Estimates, from a fitted model

For each compound: ML-estimated work function [electronvolts]; ML-estimated formation enthalpy [eV per atom]; ML-estimated Debye temperature [K]; ML-estimated bulk modulus K [GPa]
GeP2S6 5.30, -0.33, 204, 14.3
Cs$_{3}$B$_{6}$H$_{12}$S$_{4}$Br$_{0.96}$Cl$_{0.04}$ 4.17, -0.54, 219, 14.8
Ag$_{0.85}$Cu$_{0.15}$ 4.36, 0.02, 238, 108
SnK$_{5}$CBr$_{3}$N$_{2}$ 3.43, -1.0, 173, 17.1
RuGe$_{2}$ 4.83, -0.27, 444, 169
CuBi$_{2}$Te$_{4}$ 4.86, -0.20, 148, 34.4
Sc$_{0.93}$P$_{0.07}$C$_{0.87}$O$_{0.11}$ 3.40, -1.1, 676, 160
Fe$_{2}$Sb$_{2}$S$_{5}$ 4.92, -0.41, 266, 44.4
HoB$_{6}$ (holmium hexaboride) 4.65, -0.44, 614, 168
Nb2GeS4 (P21/c) 4.67, -1.0, 339, 74
ZrS$_{1.4}$Se$_{0.6}$ 5.30, -1.7, 254, 38.0
CoSeS 4.94, -0.49, 395, 93
TlBi0.8Sb0.2Te2 4.76, -0.25, 158, 35.2
Sn$_{2}$As$_{3}$ 4.68, -0.09, 235, 51
MgSr$_{2}$P$_{2}$ 3.49, -1.2, 324, 47.4